| formula | space group | case | functional | surface energy [J/m2] |
|---|---|---|---|---|
| Ga$_{3}$AsSe$_{3}$ | Pmm2 | (110)-oriented surface | ML-r2SCAN+rVV10 | 0.64 |